Values estimated by a neural network for real and hypothetical materials.

With ML-DFT-r2SCAN, we obtain for LiAgSc2Se4 in P2/m, #10 (remark: without LO-TO splitting) a highest optical phonon frequency at Γ of 291 cm-1.
Calculations on Fe3MoO6 in R-3, #148 with ML-r²SCAN+U yield a bulk modulus B_0 of 195 GPa.
Calculations on an Al-for-Mg substitution (Al_Mg) in magnesium pyrovanadate in P-1, #2 (in the growth that favours it most) with ML-r²SCAN with HSE06 band edges (remark: further charges may be stable) yield a formation energy ΔE_f with the Fermi level at the center of the bandgap of -0.47 eV.
Calculations on Mg5Pt2Bi2 in Cmce with ML-DFT-r2SCAN yield a Drude plasma energy ħΩ_p of 3.75 eV.
With ML-DFT-r2SCAN, we obtain for zinc diphosphide in P2_1/c, #14 a mean linear CTE at 300 K of 6.9 ppm/°C.
With ML-DFT-HSE06, we obtain for Cs3CuSc2Se6 in Cc, #9 a predicted band gap of 0.91 eV.
With ML-DFT-r2SCAN, we obtain for Li8ReSi6O18 in R-3m, #166 (remark: without LO-TO splitting) a highest optical phonon frequency at Γ of 1046 cm-1.
Calculations on an amorphous Lu0.6Al0.4O1.5 gate dielectric on SiGe3 with ML-r²SCAN with hybrid band edges (remark: a learned potential made the glass; this method failed a lab check) yield a CBO (Lu0.6Al0.4O1.5 relative to SiGe3) of 2.58 eV.
Calculations on a Sb-for-Sn substitution (SbSn) in BaSnS3 in Pnma, #62 with ML-r²SCAN+rVV10 with HSE06 band edges (remark: further charges may be stable) yield a (+/0) CTL above the VBM of 1.00 eV.
Calculations on Ca2PAg in Cmcm, #63 with ML-DFT-r2SCAN yield a predicted band gap of 0.00 eV.
Calculations on Ta2Be17 in R-3m, #166 with ML-DFT-r2SCAN yield a predicted band gap of 0.00 eV.
With ML-r²SCAN+rVV10, we obtain for amorphous W-Sr-O (cation ratio W:Sr = 64:36) (remark: a learned potential made the glass) an elastic modulus of 38.8 GPa.